Approximate values: calculated results with some random noise added.

As for Sn on In's site next to a vacancy of P in zinc-blende InP (F-43m), the metastable (2+/+) thermodynamic transition level above the valence band edge with approximate HSE06 comes out at 0.5 eV.
The valence-band edge of WSe₂ above that of GeSe obtained with approximate r2SCAN+rVV10 with HSE06 band edges for the GeSe/WSe₂ vdW heterojunction (remark: this method failed a lab check: barrier for holes) is about -0.1 eV.
In the approximate HSE06 description of a C_Ge-Al_Ge pair in diamond-cubic Ge, the association energy (neutral defects, positive if bound) is about 0.63 eV.
With approximate r2SCAN+rVV10 with HSE06 band edges, the valence-band edge of CaNb₂O₄ above that of LiCoO₂ for orthorhombic CaNb₂O₄(010) on rhombohedral LiCoO₂(0001) is about 3.8 eV.
At the approximate r²SCAN level, the ΔE (interstitial in GaP interior minus main interface site) for the GaP/Si(001) heterojunction with H incorporated interstitially at the interface (sheet concentration of 1.69×10¹⁴ atoms/cm²) is about 0.40 eV.
Checked the approximate r²SCAN ΔEm for migration in the (0 0 1) plane for Oᵢ diffusion in wurtzite GaN (P6₃mc, hexagonal, q = 0) and got 1.66 eV.
The approximate HSE06 functional places the (0/-) thermodynamic transition level above the valence band edge for a Zr_La-F_O pair in hexagonal La₂O₃ (P-3m1, trigonal) at 4.9 eV.
